LaAlSe3 in Ama2 / ML-r²SCAN+rVV10 / effective mass of electrons 0.75 m0
Ni(100)–ML TiS3 interface / ML-r²SCAN+rVV10 / unrelaxed work of adhesion 3.44 J/m2
MgHfNiZn in F-43m / ML-r²SCAN / predicted band gap 0.00 eV
YMg3CdCuTe6 in P-1 / ML-r²SCAN+rVV10 / effective mass of electrons 0.46 m0
SiO2 covered by crystalline Ru / ML-r²SCAN (remark: a learned potential made the glass) / unrelaxed W_sep 0.71 J/m2
Im-3m Li(110) on Pm-3m BaZrO3(100) / ML-r²SCAN+rVV10 (remark: this method failed a lab check) / work of separation 1.33 J/m2
amorphous Ge41Sn6Te53 / ML-r²SCAN with HSE06's shift (remark: a learned potential made the glass; this method failed a lab check) / predicted optical gap E_opt from Tauc extrapolation 0.31 eV
Pr2O2Te(101) [I4/mmm] covered by MgAg(111) [Pm-3m] / ML-r²SCAN+rVV10 (remark: this method failed a lab check) / work of separation 1.08 J/m2
Pt impurity in Rh at T = 900 K / ML-r²SCAN / ΔG_seg (bulk → GB) -0.21 eV
B7AsP6 in P3m1, temperature: 300 / ML-r²SCAN / isotopically pure average lattice thermal conductivity at room temperature (r2SCAN, BTE) 260 W/m·K
F2Ni6SiSb in C2/m / ML-r²SCAN / free-carrier plasma frequency 2.97 eV
monolayer WSSe (S side down) on In(101) / ML-r²SCAN+rVV10 with HSE06 band edges (remark: this method failed a lab check) / electron barrier height 0.25 eV